A fitted model's guesses for materials that may not exist

[ML-r2SCAN] Ba2CaIn3Sn4 [P-4m2, no. 115]: volume-normalised absorption cross-section of a small spherical particle in water over 400–700 nm = 15 μm²/μm³
[ML-r2SCAN] IrCu5Al6 [Immm, no. 71]: volume-normalised absorption cross-section of a small spherical particle in water over 400–700 nm = 12 μm²/μm³
[ML-r2SCAN] Hf3Au4In4 [I-42m, no. 121]: volume-normalised absorption cross-section of a small spherical particle in water over 400–700 nm = 12 μm²/μm³
[ML-r2SCAN] LaIn6Ge4 [P-6m2]: volume-normalised absorption cross-section of a small spherical particle in water over 400–700 nm = 9.0 μm²/μm³
[ML-r2SCAN] Sc3Rh4Te4 [I-42m]: volume-normalised absorption cross-section of a small spherical particle in water over 400–700 nm = 9 μm²/μm³
[ML-r2SCAN] Pd7BiTe2 [I4/mmm, no. 139]: volume-normalised absorption cross-section of a small spherical particle in water over 400–700 nm = 22 μm²/μm³
[ML-r2SCAN] YRu2Zn2C [P4/mmm, no. 123]: volume-normalised absorption cross-section of a small spherical particle in water over 400–700 nm = 16 μm²/μm³
[ML-r2SCAN] Co8BiS2 [C2/m, no. 12]: volume-normalised absorption cross-section of a small spherical particle in water over 400–700 nm = 14 μm²/μm³